ML-r2SCAN, quasi-harmonic to first order gives intermetallic Pu2Rh2In in P4/mbm a direction-averaged linear expansion coefficient αL(300 K) computed with the r2SCAN functional of 12.8 ppm/K. ML-r2SCAN with HSE06 band edges predicts that a Se vacancy in silver magnesium gallium selenide (AgMg2GaSe4) in I-42m (remark: further charges may be stable) has a (0/-1) charge transition level above the VBM of 2.46 eV. ML-r2SCAN+rVV10 with HSE06 band edges gives the Pmn21 WTe2(001)/Fm-3m ZrO2(111) interface (remark: this method failed a lab check) an n-SBH of 1.94 eV. ML-r²SCAN gives intermetallic Ti3CoZn in P21/m an enthalpy of formation of -0.17 eV/atom.